Surrogate-model predictions

We ran ML-predicted HSE06 on one Sn atom in place of a host Al atom as a nearest neighbour of Na on the Al sublattice in rhombohedral perovskite LaAlO3 and found that its binding energy associated with Na_Al(+1) + Sn_Al(+1) → Na_Al–Sn_Al(+2) is 0.02 eV.

We ran ML-predicted HSE06 on the nearest-neighbour pair of Se on the As sublattice and an interstitial Cu atom in zinc-blende BAs and found that its binding energy (positive if they attract) (Se_As(+1) + Cu_i(+1) → Se_As–Cu_i(+2)) is -0.48 eV.

We ran ML-estimated HSE06 on Zr in place of one Ga atom beside W in place of one Ga atom in monoclinic Ga2O3 and found that its energy gain upon W_Ga(0) + Zr_Ga(+1) → W_Ga–Zr_Ga(+1) is 0.08 eV.

When a vanadium interstitial defect paired with a Fe substitutional on Al in AlN is calculated with ML-predicted hybrid DFT (HSE06), the Eb for Fe_Al^0 + vanadium_i^+3 -> (Fe_Al–vanadium_i)^+3 (energy cost of separating the pair) is 0.11 eV.